formula & theory & unrelaxed work of separation W_sep [J/m2] \\
\hline
single-layer WSe2 in contact with NiTe2 & ML-r2SCAN+rVV10 & 0.3 \\
single-layer ZrS2 in contact with Y (0001) & ML-r2SCAN+rVV10 & 3.0 \\
single-layer PtS2 in contact with NbS2 & ML-r2SCAN+rVV10 & 0.3 \\
single-layer ZrS2 in contact with TiS2 & ML-r2SCAN+rVV10 & 0.2 \\
single-layer ZrNCl in contact with VN (100) & ML-r2SCAN+rVV10 & 0.5 \\
monolayer Sb2Te3 on WSi2(110) & ML-r2SCAN+rVV10 & 1.4 \\
single-layer BiOCl in contact with PtTe & ML-r2SCAN+rVV10 & 0.2 \\
monolayer PdSe2 on Cr(110) & ML-r2SCAN+rVV10 & 4.9 \\
single-layer arsenene in contact with Ag (100) & ML-r2SCAN+rVV10 & 0.8 \\
single-layer GeSe in contact with Ru (10-11) & ML-r2SCAN+rVV10 & 3.7 \\
single-layer PbI2 in contact with Cu (100) & ML-r2SCAN+rVV10 & 0.5 \\
single-layer h-BN in contact with Re (10-10) & ML-r2SCAN+rVV10 & 0.7 \\
single-layer Bi2Se3 in contact with Ru (10-10) & ML-r2SCAN+rVV10 & 4.4 \\
single-layer ZrSe2 in contact with Ag (100) & ML-r2SCAN+rVV10 & 0.9 \\
single-layer ZrS3 in contact with Zn (0001) & ML-r2SCAN+rVV10 & 0.4 \\
single-layer phosphorene in contact with Cu (111) & ML-r2SCAN+rVV10 & 1.5 \\